# A fitted model's guesses for materials that may not exist

β-(InₓGa₁₋ₓ)₂O₃ (x = 0.125)/β-(AlₓGa₁₋ₓ)₂O₃ (x = 0.625) interface on β-AlIn₀.₂₅Ga₀.₇₅O₃(001) by an ML model of a dielectric-dependent hybrid with spin–orbit coupling (remark: this method failed a lab check) => valence band offset Ev(β-In₀.₂₅Ga₁.₇₅O₃) − Ev(β-Al₁.₂₅Ga₀.₇₅O₃) 0.2 eV
hexagonal LaNi₂Ge (P6₃/mmc, hexagonal) by ML-DFT-r2SCAN => bulk elastic modulus 102 GPa
SiO₂/HfO₂ (amorphous, oxide dipole layer with Rb/Ba = 75/25) by ML-DFT-r2SCAN (remark: a learned potential made the glass; this method failed a lab check; the HfO2 is largely crystalline) => change in threshold voltage -2.05 V
triclinic Cu₁₃Ta₃Nb₉O₃₆ (P1, triclinic), neutral vacant O site (Va_O), oxygen-rich environment by ML-DFT-r2SCAN => defect formation energy 4.3 eV
Fe₀.₅Ta₀.₃Mn₀.₁₄Mo₀.₀₆ metallic glass by ML-DFT-r2SCAN (remark: a learned potential made the glass) => mass density (ρ) 11.4 g/cm^3
CaF₂(111) (Fm3̄m) covered by PtIn₂(111) (Fm3̄m) by ML-r2SCAN+rVV10 with HSE06 band edges (remark: this method failed a lab check) => n-SBH 3.2 eV
monoclinic Ca₆Nb₂ZnAgO₁₂ (Cc, monoclinic), (110) facet, from the bulk band edges by ML-DFT-r2SCAN => E_vac − E_VBM 2.9 eV
La2Al2GeO8 (Cmc21) by ML-DFT-HSE06 => high-frequency relative permittivity 3.3